Surrogate-model predictions

Task: estimate the ML-predicted HSE06 result for substitutional Sn on the Al sublattice beside C substituting for O in α-Al2O3 (remark: shallow levels aren't counted).
Answer: E(+5/+4) − E_VBM 1.11 eV

Q: What does surrogate HSE06 give for the I_O-O_i complex in monoclinic HfO2 (remark: shallow levels aren't counted)?
A: The transition level above valence band (-1/-3) is 5.43 eV.

Task: estimate the ML-predicted HSE06 result for Ta at a site normally held by Zr with the Fe interstitial as its nearest neighbour in monoclinic ZrO2 (remark: shallow levels aren't counted).
Answer: transition level above valence band (-1/-2) 5.12 eV

Task: estimate the surrogate HSE06 result for the Cr_i-H_i complex in 4H-SiC (remark: shallow levels aren't counted).
Answer: energy of the +3/+2 transition above the valence band top 0.3 eV

Task: estimate the ML-HSE06 result for In on Al's site next to Zr on Al's site in wurtzite AlN (space group P63mc) (remark: shallow levels aren't counted).
Answer: +1/0 charge-state transition energy above the VBM 4.49 eV

Q: What does ML-HSE06 give for interstitial Ga in the first coordination shell of C occupying one Ga site in wurtzite GaN (remark: shallow levels aren't counted)?
A: The E(+4/+2) − E_VBM is 0.95 eV.